PdCdAlS3 in C2221 was studied in ML-r²SCAN, where its optical dielectric constant calculated with r2SCAN equals 8.5.
Mn and Si on each other's sites in ZrMnSi in Pnma (charge: 0) was studied in ML-r²SCAN, where its formation energy of a pair of neighbouring anti-site defects equals 2.68 eV.
MgGaAlTeSe3 in P1 was studied in ML-r2SCAN+rVV10, where its mh* equals 1.07 m_e.
Ta3N5 in Imm2 was studied in ML-r²SCAN, where its bulk modulus B0 equals 243 GPa.